# Approximate values from a learned model for real and hypothetical materials (not simulated directly)

Formula & Symmetry & Case & Theory & Remark & Result \\
\hline
lanthanum manganese germanide (La4Mn7Ge6) & C2/m, no. 12 & neutral missing lanthanum atom (VLa), under lanthanum-rich conditions & ML-r²SCAN & - & formation enthalpy 3.2 eV \\
La4Zn3Ga intermetallic & P-1, no. 2 & - & ML-r²SCAN & - & predicted band gap E_g 0.0 eV \\
P42/nmc ZrO2(001) on Pnma MoO3(100) & - & - & ML-r²SCAN+rVV10 with HSE06 band edges & - & valence-band edge of ZrO2 above that of MoO3 1.3 eV \\
GaBi23Ge2O40 & P1, no. 1 & - & ML-r²SCAN+U and HSE06 & - & static dielectric constant ε_0 41 \\
Nd3O4Br & Cmcm & - & ML-r²SCAN & without LO-TO splitting & highest phonon wavenumber at q = 0 (without LO–TO splitting) 562 cm-1 \\
Pm-3m Sr3BiN(110)/P63mc CdSe(10-10) heterostructure & - & - & ML-r²SCAN+rVV10 with HSE06 band edges & - & valence-band edge of Sr3BiN above that of CdSe 1.7 eV \\
amorphous La57Ba43 oxide & - & - & ML-r²SCAN+rVV10 & a learned potential made the glass & Young's modulus E 51 GPa \\
Ca12Al6In5Ga10 & P4mm & - & ML-r²SCAN & - & bare plasma frequency ω_pl 2.5 eV \\
LiInGe2O6 & C2/c & (110) surface & ML-r²SCAN & - & E_vac − E_VBM 7.7 eV \\
calcium manganese iron carbide (Ca5Mn3Fe2C5) & Pmm2, no. 25 & - & ML-PBEsol + SOC & - & electron-phonon resistivity at 300 K 70 micro-ohm cm \\
Ra3Zn8Sb2P8 & P-1 & Zn migration by the interstitial mechanism, charge: 2, path: the easiest & ML-HSE06 on a learned potential's paths & - & barrier height for migration 0.6 eV \\
amorphous silicon yttrium aluminum oxide (Y/(Si+Y+Al) = 0.34, Al/(Si+Y+Al) = 0.05) & - & - & ML-r²SCAN & a learned potential made the glass & form. energy -3.2 eV atom⁻¹ \\
Ca2ZnN2 & Pccn & - & ML-HSE06 & - & predicted band gap E_g 1.8 eV \\
chromium iron antimonide (CrFeSb2) & P21, no. 4 & - & ML-r²SCAN, quasi-harmonic to first order & - & direction-averaged linear expansion coefficient α_L(300 K) computed with the r2SCAN functional 17 10⁻⁶/K \\
C5H3NO3S & Pna21, no. 33 & - & an ML model of a calculation of effective masses (r²SCAN on HSE06's structure, without spin-orbit coupling) & - & direction-averaged hole mass 6 mₑ \\
cobalt molybdenum ruthenium oxide (CoMoRuO6) & P1, no. 1 & - & ML-HSE06 & - & predicted band gap E_g 1.5 eV \\